Approximate values: calculated results with some random noise added.

Density functional theory with approximate DFT-HSE06 puts the binding energy E_b for neutral pair from neutral constituents (positive means attraction) for Hᵢ–O_N in beta-N₄Si₃ (remark: the host may rearrange around O_N–H_i(0); the host may rearrange around O_N(0)) at 4.6 eV.
The VBO (ZrO₂ relative to CuAlS₂) obtained with approximate r2SCAN+rVV10 with HSE06 band edges for the ZrO₂(100) (P4₂/nmc)/CuAlS₂(110) (I-42d) heterojunction is about -3.1 eV.
Turning to Ni migration by the interstitial mechanism in Ga2O3 (C2/m, β-phase, charge +2, unpaired electrons: 2), the approximate DFT-r2SCAN E_m (3D, upper bound) amounts to about 1.0 eV.
For reference, the approximate DFT-HSE06 E_m along [0 0 1] for interstitial copper diffusion in zircon-type HfO₄Si (q = +1) is 0.01 eV.
Note that the approximate r2SCAN (VASP, relaxed) impurity segregation energy from the bulk for the gallium dopant replacing silicon at film site 5, next to 6 Ti and 2 Si atoms, in sample 6 of an amorphous Ti₀.₅₀Si₀.₅₀ contact to silicon is about -0.40 eV.
The approximate DFT-HSE06 data give the binding energy E_b for neutral pair from neutral constituents (positive means attraction) for Sc_Ga–As_N in GaN as -0.54 eV.
We report the approximate HSE06 + spin-orbit coupling VBO (In₀.₃₇₅Al₀.₂₅Ga₀.₃₇₅As relative to In₀.₇₅Ga₀.₂₅As₀.₂₅P₀.₇₅) for In0.375Al0.25Ga0.375As/In0.75Ga0.25As0.25P0.75 on InP(110) as about 0.02 eV.
Entry for Ge migration by the vacancy mechanism in Pt (Fm-3m, fcc, on Pt's site, paired with a vacancy of Pt): approximate DFT-r2SCAN activation energy for diffusion = 1.32 eV.
Using approximate DFT-HSE06, we find that the binding energy E_b for neutral pair from neutral constituents (positive means attraction) for W_Hf–Mg_Hf in monoclinic HfO₂ is 4.85 eV.
The value we adopt for the approximate DFT-r2SCAN most negative segregation energy of Os in Au at 900 K is 0.12 eV.
In this work, the n-type Schottky barrier height for the TaRu/SiGe(110) contact (remark: this method failed its lab check) at the approximate r2SCAN with HSE06 band edges level is 0.68 eV.
Using approximate r2SCAN with HSE06 band edges, we find that the n-type Schottky barrier height for the YAg/Si(001) contact (remark: this method failed its lab check) is -0.16 eV.
The highest solute-jump saddle-point energy E_sp that approximate DFT-HSE06 assigns to Mg migration by the vacancy mechanism in ZrO2 (P21/c, monoclinic, on Zr's site, paired with a vacancy of Zr, charge -6) (remark: The guest and the vacancy have formal charges of one sign, so they may repel, and be kept together only by the definition) is about 1.82 eV.
